| crystal | space group | system | functional | result |
|---|---|---|---|---|
| PtCuK6 | P4/mmm | - | ML-DFT (r2SCAN) | reflectance (550 nm) 57.7 % |
| monoclinic Sr₃Ca₃Te₂S₄ | C2/c | - | ML-r2SCAN+rVV10 | mean phonon frequency 155 cm-1 |
| monoclinic ordered CuNbSe₁.₅S₀.₅ | P2₁/m | - | ML-r2SCAN+rVV10 | elastic constant (C11) 138 GPa |
| triclinic ScIn₂S₄ | P1̄ | - | ML-hybrid DFT (HSE06) | estimated least direct gap 1.92 eV |
| rhombohedral CdMn(CO₃)₂ | R3̄ | - | ML-r2SCAN+U shifted to the HSE06 gap | birefringence at long wavelengths 0.198 |
| monoclinic Pr₂SiSe₄Te | P2₁/c | - | ML-DFT (r2SCAN) | distance to the next conduction band 0.07 eV |
| hexagonal La₅Ge₅Sn | P6̄m2 | - | ML-DFT (r2SCAN) | sunlight absorbed by an opaque piece 47.9 % |
| orthorhombic La₂Ca₄Al₃ | Cmce | - | ML-DFT (r2SCAN) | rms Fermi velocity 2.11 ×10⁵ m/s |
| monoclinic Ba₇Al₄S₁₃ | C2/c | - | ML-r2SCAN+rVV10 shifted to the HSE06 gap | refractive index at 589 nm 2.23 |
| rhombohedral BaRaSc₂O₅ | R3m | - | ML-r2SCAN with spin–orbit coupling | conduction spin splitting 0.0 meV |
| triclinic C₁₈H₂₆Bi₄O₁₀S₂ | P1̄ | - | ML-hybrid DFT (HSE06) | estimated least direct gap 4.24 eV |
| hexagonal ScNi₆Sn₄Ge₂ | P6/mmm | - | ML-DFT (r2SCAN) | elastic constant (C44) 55.1 GPa |
| P63/mmc Mg(10-10) on P42/mbc PdSe(100) | - | - | ML-r2SCAN+rVV10 | shortest distance across 2.48 Å |
| monoclinic Ba₂Li₂La₂SeO₉ | P2₁/c | - | ML-r2SCAN+rVV10 | net magnetic moment 0.000 μB per atom |
| orthorhombic AgAuTe₂ | Immm | - | ML-r2SCAN+rVV10 | states at Fermi level 0.292 per eV per atom |
| GeTaS2 | P63/mmc | - | ML-DFT (r2SCAN) | longitudinal sound speed 4.37 km/s |
| trigonal CoAsTeO₆ | P3̄1c | 300 K | ML-r2SCAN+U | frequency below which heat is carried (90%) 215 cm-1 |
| tetragonal ordered CuGa₀.₇₅In₀.₂₅Se₂ | P4̄ | - | ML-DFT (r2SCAN) | density 5.57 g/cm³ |
| Pt4S | P-421c | - | ML-DFT (r2SCAN) | widest phonon gap 95 cm-1 |
| rhombohedral Sc₃Pt₈Sn | R3m | - | ML-DFT (r2SCAN) | estimated band gap with spin-orbit coupling 0.00 eV |
| orthorhombic Zr₆O₂N | Pnnm | - | ML-DFT (r2SCAN) | elastic constant (C13) 102 GPa |
| orthorhombic RbBi(OCN)₄ | P2₁2₁2 | - | ML-r2SCAN shifted to the HSE06 gap | refractive index at 589 nm 1.88 |
| Pb3Sc4O12 | P-1 | neutral Sc vacancy, Sc-rich | ML-DFT (r2SCAN) | unrelaxed formation energy 15.5 eV |
| orthorhombic PbBeNiO₄ | Imma | - | ML-r2SCAN+U shifted to the HSE06 gap | birefringence at 589 nm 0.110 |